A fitted model's guesses for real and hypothetical materials (not first-principles results)

compound; space group; case; functional; remark; result
Mn3Ir; P63/mmc; (10-12)-oriented surface; an ML model of the study of adsorption in HSE06 (starting from r²SCAN+rVV10's structures); -; energy of adsorption of CO from the Heyd–Scuseria–Ernzerhof (HSE06) functional -1.78 eV
KHf2Nb3O12; C2/c; -; ML-r²SCAN+U; -; formation enthalpy -3.19 eV per atom
In2PtO5; C2/c; -; ML-r²SCAN+U; -; modulus of elasticity in shear 68 GPa
SrRu2Ge3; Cmcm; -; ML-r2SCAN; -; estimated band gap Eg 0.00 eV
RaAl2O4; P-31m; -; ML-r2SCAN; -; modulus of elasticity in shear 46.4 GPa
Ti2NiAs; Cmcm; -; ML-r2SCAN; -; K0 156 GPa
β-Al0.5Ga1.5O3/β-Al1.5In0.5O3 on β-Lu2O3(001); -; -; an ML model of a dielectric-dependent hybrid + spin-orbit coupling; this method failed a lab check; electron barrier from the first layer into the second layer 0.52 eV
ML ZrNCl/ZrSiTe interface; -; -; ML-r²SCAN+rVV10 with HSE06 band edges; this method failed a lab check; φBn 0.34 eV
Zr2Po3S; P-3m1; -; ML-r²SCAN+rVV10; without LO-TO splitting; highest optical phonon frequency at Γ 304 cm⁻¹
Pd3Sn2; R-3m; (10-10) surface; ML-r2SCAN; -; E_vac − EF 4.49 eV
Ti2(CN2)N2; P-3m1; tantalum-for-titanium substitution; an ML model of the study of a defect (r²SCAN, against HSE06's band edges); further charges may be stable; energy of formation of the defect with the Fermi energy at the gap centre, in the growth limit that favours it 0.04 eV
BeTe (001)–YGa interface; -; -; ML-r2SCAN; -; interface energy E_int -0.63 J/m2
ZnAl2Se4 (100) (I-4)/CoAsS (010) (Pca21); -; -; ML-r²SCAN+rVV10; this method failed a lab check; work of separation (WoS) 0.50 J/m2
Be6BO6N; R3m; -; ML-r2SCAN; -; K0 248 GPa
Mn5Ni24; I-43m; -; ML-r2SCAN; -; K0 191 GPa
Si (100)–PdIn interface; -; -; ML-r²SCAN with HSE06 band edges; this method failed a lab check; φBn 0.64 eV